Neural-network predictions (not first-principles results).

| Crystal | Symmetry | Case | Functional | Remark | Result |
|---|---|---|---|---|---|
| BeB2S4 | I-42m | absolute temperature 300 K | ML-r²SCAN | - | lattice thermal conductivity κl in the absence of isotopic disorder 62 W/(m K) |
| Ti9Sn3Ir2Rh4 | P-6m2 | - | ML-r²SCAN | - | B0 168 GPa |
| (110)-oriented BaMg11Ti4Os3 surface | Pmmm | - | ML-r²SCAN | - | work function Φ 3.3 eV |
| β-Ga1.5In0.5O3/β-Al0.5In0.25Ga1.25O3 heterojunction, pseudomorphic on β-Al0.5Ga1.5O3(−201) | - | - | an ML model of a dielectric-dependent hybrid+SOC | this method failed a lab check | band offset CBM(β-Al0.5In0.25Ga1.25O3) − CBM(β-In0.5Ga1.5O3) 0.5 eV |
| ReAs2 | C2/m | (10-1) surface | ML-r²SCAN | - | work function Φ 5.1 eV |
| I-42d CuGaSe2(110) on Pm-3m SmRh(100), fit 3 | - | - | ML-r2SCAN+rVV10 | this method failed a lab check | work of interfacial separation 2.4 J m⁻² |
| ScPt3/AlGaN2(10-10) contact | - | - | ML-r2SCAN with HSE06 band edges | this method failed a lab check | Schottky barrier height for electrons 2.0 eV |
| Hf2Pd3 | Cmcm | Pd_Hf + Hf_Pd antisite pair, charge: 0 | ML-r²SCAN | - | swap energy ΔE_swap for two nearby atoms 1.9 eV |